# Output of a DFT surrogate (not calculations)

ML-HSE06 + spin-orbit coupling gives a Zn₀.₃₁₂₅Cd₀.₁₂₅Mg₀.₅₆₂₅S₀.₄₃₇₅Se₀.₅₆₂₅/Zn₀.₅₆₂₅Cd₀.₁₈₇₅Mg₀.₂₅S₀.₆₂₅Se₀.₃₇₅ heterostructure, (001) orientation, at the in-plane lattice constant of InP (remark: this method failed a lab check) an electron barrier from the first layer into the second of -0.18 eV.

ML-HSE06 + spin-orbit coupling gives an AlₓGa₁₋ₓP (x = 0.9375)/In₀.₁₂₅Al₀.₂₅Ga₀.₆₂₅P heterostructure, (001) orientation, at the in-plane lattice constant of GaAs (remark: this method failed a lab check) an electron barrier from the first layer into the second of 0.35 eV.

ML-HSE06 + spin-orbit coupling gives an AlAs₁₋ₓSbₓ (x = 0.1875)/AlAs heterostructure, (001) orientation, at the in-plane lattice constant of In₀.₂₅Al₀.₇₅As (remark: this method failed a lab check) an electron barrier from the first layer into the second of -0.07 eV.

ML-HSE06 + spin-orbit coupling gives In0.1875Al0.6875Ga0.125As0.3125P0.6875/In0.25Ga0.75As0.25P0.75 on AlP0.625Sb0.375(001) (remark: this method failed a lab check) an electron barrier from the first layer into the second of 0.08 eV.